Estimates for ideal, clean interfaces

## F-43m ErNiSb(110) on Ama2 Sr2GeSe4(010)
ML-estimated r²SCAN+rVV10 results
work of separation per unit area: 1.13 J/m^2

## α-MoB(001)/cubic PbTiO3(110) junction
ML-estimated r²SCAN+rVV10 results
remark: this method failed a lab check: work of separation
work of separation per unit area: 1.69 J/m^2

## cubic YPd3(110)/hexagonal Be(0001) junction
ML-estimated r²SCAN+rVV10 results
work of separation per unit area: 3.66 J/m^2

## hexagonal LiPd(0001)/scheelite-type ZrGeO4(103) junction
ML-estimated r²SCAN+rVV10 results
remark: this method failed a lab check: work of separation
work of separation per unit area: 3.45 J/m^2

## cubic HfO2(110)/orthorhombic LaYO3(100) junction
ML-estimated r²SCAN+rVV10 results
work of separation per unit area: 2.32 J/m^2

## cubic BaNbO3(100)/fcc Al(111) junction
ML-estimated r²SCAN+rVV10 results
work of separation per unit area: 1.48 J/m^2

## Cmcm ZrSi(010) on P63/mmc Mo2GaC(0001)
ML-estimated r²SCAN+rVV10 results
work of separation per unit area: 4.99 J/m^2

## CsCl-type PrHg(100)/rhombohedral BaTiO3(11-20) junction
ML-estimated r²SCAN+rVV10 results
remark: this method failed a lab check: work of separation
work of separation per unit area: 1.78 J/m^2

## hexagonal Ru(10-10)/tetragonal Nb21S8(100) junction
ML-estimated r²SCAN+rVV10 results
work of separation per unit area: 4.48 J/m^2

## aragonite-type LaBO3(100)/rhombohedral BiI3(01-12) junction
ML-estimated r²SCAN+rVV10 results
work of separation per unit area: 0.5 J/m^2

## tetragonal K2PdCl4(001)/marcasite-type OsSb2(101) junction
ML-estimated r²SCAN+rVV10 results
work of separation per unit area: 0.34 J/m^2

## C2/m Ga2O3(100) on Ibam SiS2(100)
ML-estimated r²SCAN+rVV10 results
work of separation per unit area: 0.2 J/m^2